Surrogate-model predictions

Q: What does surrogate HSE06 give for an In atom occupying an Al lattice site paired with an As atom occupying a N lattice site in wurtzite AlN (No. 186)?
A: The E_bind for As_N^{•••} + In_Al^{×} → (As_N–In_Al)^{•••} (isolated defects minus complex) is 0.39 eV.

Q: What does surrogate HSE06 give for interstitial Na paired with a Lu atom occupying a Si lattice site in α-quartz O2Si?
A: The E_bind for Lu_Si′ + Na_i′ → (Lu_Si–Na_i)′′ (isolated defects minus complex) is 0.15 eV.

Task: estimate the ML-HSE06 result for Cd on In's site next to Mg on Ga's site in InGaZnO4 (P2/m) (an ordered alloy).
Answer: E_bind for Fermi energy at the valence band edge (isolated defects minus complex) 0.21 eV

Q: What does ML-HSE06 give for interstitial N paired with a Si atom occupying an O lattice site in monoclinic HfO2 (No. 14)?
A: The E_bind for Fermi level at the host's own trapped hole's level (isolated defects minus complex) is -2.42 eV.